- zinc blende-structured SiC(110) with a Pd(001) overlayer: ML-r²SCAN+rVV10 with HSE06 band edges electron barrier 0.94 eV
- Ni$_2$PtSi$_2$Sn$_2$ (Pnma): ML-r²SCAN predicted band gap 0.00 eV
- CoSn gate electrode on amorphous HfO$_2$: ML-r²SCAN (remark: a learned potential made the glass) unrelaxed work of separation 0.39 J/m²
- CsCuThSeS2 (Cmcm), Cs vacancy: ML-HSE (remark: further charges may be stable) transition level above valence band (0/-1) 0.15 eV
- Sc4GeAs2Te (P2/m): ML-r²SCAN bulk modulus 81 GPa
- barium calcium tungsten nitride (Ba$_2$CaWN$_4$) (Pmn2$_1$): ML-HSE electronic permittivity 4.74
- C$_4$HgN$_4$O$_4$Zn (I$\bar{4}$): ML-r²SCAN bulk modulus 11.5 GPa
- rubidium barium manganese fluoride (Rb$_3$BaMn$_2$F$_{11}$) (I4$_1$/amd): ML-r²SCAN+U mean electron mass 12.3 electron masses
- In$_{0.125}$Ga$_{0.875}$As$_{0.4375}$P$_{0.5625}$/Cd$_{0.25}$Mg$_{0.75}$S$_{0.75}$Se$_{0.25}$ interface on a (110) AlAs$_{0.5625}$Sb$_{0.4375}$ substrate: ML-HSE06+SOC (remark: this method failed a lab check) hole barrier from the first layer into the second 1.77 eV
- a-Hf-Ge-Ga-O (cation ratio Hf:Ge:Ga = 50:36:14): ML-r²SCAN+rVV10 (remark: a learned potential made the glass) Young's modulus 110 GPa
- SrY2Si7Se11 (P3m1): ML-HSE predicted band gap 1.14 eV
- Mg-terminated KMgF$_3$(001) with a TiN(001) overlayer: ML-r²SCAN+rVV10 with HSE06 band edges electron barrier 2.86 eV